* melt-quenched amorphous Ti₀.₅₁Sr₀.₄₉O₁.₀₀₇N₀.₃₃₆: ML-r2SCAN with HSE06's shift (remark: a learned potential made the glass; this method failed a lab check) predicted optical band gap Eg from the Tauc plot 3.68 eV